Estimated by a model fitted to DFT

Formula	Symmetry	Case	Method	Result
monoclinic HfO2	-	nearest-neighbor pair of a copper atom at an interstitial site and a Re_Hf substitution	surrogate HSE06	binding energy (attraction positive) for Re_Hf(-1) + Cu_i(-1) → Re_Hf–Cu_i(-2) 1.01 eV
4H-SiC	-	substitutional Nb on the C sublattice diffusing with a C vacancy [-1]	ML-HSE06	long-range migration barrier 4.76 eV
monoclinic ZrO2	P21/c	vacancy of Zr next to interstitial N	surrogate HSE06	binding energy (positive if they attract) (v_Zr(0) + N_i(+3) → v_Zr–N_i(+3)) 3.14 eV
silicon	-	complex of Cr in place of one Si atom and substitutional N on the Si sublattice	ML-predicted HSE06	binding energy evaluated at the conduction band's bottom 1.4 eV